Neural-network predictions for materials that may not exist:

Calculations on NiIn10Se10 [Cm, no. 8] with ML-r2SCAN shifted to the HSE06 gap yield a long-wavelength birefringence of 0.225.

With ML-r2SCAN shifted to the HSE06 gap, we obtain for CaBaSnO4 [Imma, no. 74] a long-wavelength birefringence of 0.035.

With ML-r2SCAN shifted to the HSE06 gap, we obtain for Sr2Y3Zr2Cd6As3O24 [P-1, no. 2] a long-wavelength birefringence of 0.0240.

Calculations on LiGd(SO4)2 [R-3, no. 148] with ML-r2SCAN shifted to the HSE06 gap yield a long-wavelength birefringence of 0.0155.

With ML-r2SCAN+rVV10 shifted to the HSE06 gap, we obtain for Ca4Mg[Tl4O6(OH)6](GeO3)2 [C2/m, no. 12] a long-wavelength birefringence of 0.056.

With ML-r2SCAN+rVV10 shifted to the HSE06 gap, we obtain for C8H10N4OS2 [P21] a long-wavelength birefringence of 0.33.

Calculations on C20H16N4O16Yb2 [P-1, no. 2] with ML-r2SCAN+rVV10 shifted to the HSE06 gap yield a long-wavelength birefringence of 0.270.

Calculations on O8H18As2CoS2 [Pc, no. 7] with ML-r2SCAN+rVV10 shifted to the HSE06 gap yield a long-wavelength birefringence of 0.053.

With ML-r2SCAN+U shifted to the HSE06 gap, we obtain for Zn2HfTiO6 [P1, no. 1] a long-wavelength birefringence of 0.066.

Calculations on Sr3Ta2VO9 [P-3m1, no. 164] with ML-r2SCAN+U shifted to the HSE06 gap yield a long-wavelength birefringence of 0.061.

With ML-r2SCAN+rVV10 shifted to the HSE06 gap, we obtain for K4US5 [P2/c] a long-wavelength birefringence of 0.108.

With ML-r2SCAN+U shifted to the HSE06 gap, we obtain for CaCoI5 [C2/m] a long-wavelength birefringence of 0.246.

With ML-r2SCAN shifted to the HSE06 gap, we obtain for FrCrO3F [Fdd2] a long-wavelength birefringence of 0.079.

With ML-r2SCAN+rVV10 shifted to the HSE06 gap, we obtain for Sc2VTe4 [P-3m1] a long-wavelength birefringence of 0.154.

Calculations on Sc2AlSe2BrCl4 [P-1, no. 2] with ML-r2SCAN shifted to the HSE06 gap+SOC yield a long-wavelength birefringence of 0.227.

Calculations on Cs4K2BiAs [P-6m2, no. 187] with ML-r2SCAN+rVV10 shifted to the HSE06 gap yield a long-wavelength birefringence of 0.138.